ML-r2SCAN meta-GGA gives Ge12 La1 Nd7 Zn20 [P4mm] an electron-phonon resistivity at 300 K of 48 μΩ-cm.
ML-r2SCAN meta-GGA gives Al1 C1 Cr6 N10 Ti3 W6 [P1] an electron-phonon resistivity at 300 K of 65 μΩ-cm.
ML-r2SCAN meta-GGA gives Au1 Cu3 Ge1 S8 Zn3 [P4mm] an electron-phonon resistivity at 300 K of 62 μΩ-cm.
ML-PBEsol+SOC predicts that Be1 Ge2 Y8 [Cm] has an electron-phonon resistivity at 300 K of 215 μΩ-cm.
ML-r2SCAN meta-GGA predicts that Co1 Fe20 Nd3 Yb1 Zn3 [P4mm] has an electron-phonon resistivity at 300 K of 38.6 μΩ-cm.
ML-GGA-PBEsol predicts that La1 Ru1 Si2 [Cmcm] has an electron-phonon resistivity at 300 K of 41.6 μΩ-cm.
ML-r2SCAN meta-GGA predicts that Hf3 La1 Ru2 [Fmm2] has an electron-phonon resistivity at 300 K of 83 μΩ-cm.
ML-r2SCAN meta-GGA predicts that Ru3 Sc2 Si3 Th1 Tm3 [Pnma] has an electron-phonon resistivity at 300 K of 150 μΩ-cm.
ML-GGA-PBEsol gives Zn8Ag3IrAu3 [R3m] an electron-phonon resistivity at 300 K of 13.4 μΩ-cm.
ML-r2SCAN meta-GGA predicts that Bi4 H8 Hf5 Sc5 [P2/m] has an electron-phonon resistivity at 300 K of 50 μΩ-cm.
ML-r2SCAN meta-GGA gives Ge1 K2 Pt2 [C2221] an electron-phonon resistivity at 300 K of 46.3 μΩ-cm.
ML-r2SCAN meta-GGA predicts that Dy1 Fe5 P3 [Pnma] has an electron-phonon resistivity at 300 K of 111 μΩ-cm.